ML-r2SCAN gives Ti3Rh5/diamond(111) an interface energy of 3.48 J/m^2.

ML-r2SCAN gives PdSn/ZnS(001) an interface energy of 1.12 J/m^2.

ML-r2SCAN gives MoSi2/O-terminated diamond(001) an interface energy of -1.45 J/m^2.

ML-r2SCAN gives NbGa3/AlP(001) an interface energy of 1.19 J/m^2.

ML-r2SCAN gives TiAl3/AlAs(001) an interface energy of 1.12 J/m^2.

ML-r2SCAN gives La3Sn7/GaN(0001) an interface energy of 0.96 J/m^2.

ML-r2SCAN gives IrSi/InAs(001) an interface energy of 1.32 J/m^2.

ML-r2SCAN predicts that TiAl3/BeTe(001) has an interface energy of 1.05 J/m^2.

ML-r2SCAN gives ScIn3/Ga2AsP(110) an interface energy of 0.42 J/m^2.

ML-r2SCAN predicts that TaSi2/H-terminated diamond(111) has an interface energy of 1.33 J/m^2.

ML-r2SCAN predicts that Ti2Cu3/4H-SiC(0001) has an interface energy of 1.15 J/m^2.

ML-r2SCAN gives IrSi/6H-SiC(000-1) an interface energy of 1.60 J/m^2.

ML-r2SCAN predicts that YRh/AlN(10-10) has an interface energy of 1.42 J/m^2.

ML-r2SCAN predicts that Rh3Se8 on 3C-SiC(001) has an interface energy of 1.33 J/m^2.

ML-r2SCAN predicts that TiIr/AlGaSb2(110) has an interface energy of 0.60 J/m^2.

ML-r2SCAN gives ZrBi/3C-SiC(001) an interface energy of 1.72 J/m^2.